Task: estimate the ML-r²SCAN+rVV10 result for Sr2AgTcO6 (#14).
Answer: energy of formation -2.08 eV per atom

Task: estimate the ML-HSE06 + spin-orbit coupling result for the Al0.9375Ga0.0625As0.0625P0.9375/Al0.0625Ga0.9375P interface, (110) orientation, at the in-plane lattice constant of AlAs0.375P0.625 (remark: this method failed a lab check).
Answer: electron barrier from the first layer into the second 0.41 eV